Estimates for ideal, clean interfaces

## P3121 IrGe4(0001) on I4/mmm Pa(110)
ML-predicted r2SCAN+rVV10 results
separation work: 3.42 J/m2

## cubic FeS2 (100) covered by η′-Cu6Sn5 (001)
ML-predicted r2SCAN+rVV10 results
remark: this method failed a lab check: work of separation
separation work: 1.09 J/m2

## Ba (110) deposited on ZrSi (210) (FeB type)
ML-predicted r2SCAN+rVV10 results
remark: this method has passed no lab check, and failed one on pairs that react
ideal work of separation (W_sep): 1.49 J/m2

## rock-salt LiI (110) covered by hexagonal Tc (10-10)
ML-predicted r2SCAN+rVV10 results
remark: this method failed a lab check: work of separation
separation work: 0.77 J/m2

## R-3m RbLaS2(10-14) on P212121 ZnO2H2(010)
ML-predicted r2SCAN+rVV10 results
separation work: 1.03 J/m2

## P63/mmc Tc(10-10) on Pbcn Rh2S3(100)
ML-predicted r2SCAN+rVV10 results
remark: this method failed a lab check: work of separation
separation work: 3.05 J/m2

## tetragonal PbTiO3 (100) covered by orthorhombic Li2PdO2 (001)
ML-predicted r2SCAN+rVV10 results
separation work: 1.67 J/m2

## D0a TaNi3 (100) covered by fluorite-type NiSi2 (111)
ML-predicted r2SCAN+rVV10 results
separation work: 3.8 J/m2

## hexagonal CaIn2P2 (0001) covered by tetragonal HfO2 (001)
ML-predicted r2SCAN+rVV10 results
separation work: 0.98 J/m2

## D022 NbGa3 (001) covered by bcc Cr (100)
ML-predicted r2SCAN+rVV10 results
separation work: 2.96 J/m2

## fluorite-type NiSi2 (111) covered by bcc Nb (110)
ML-predicted r2SCAN+rVV10 results
separation work: 3.7 J/m2

## RuAl(110) on Na2O(110) (antifluorite structure)
ML-predicted r2SCAN+rVV10 results
remark: this method failed a lab check: a work of adhesion's change between two substrates
ideal work of separation (W_sep): 1.33 J/m2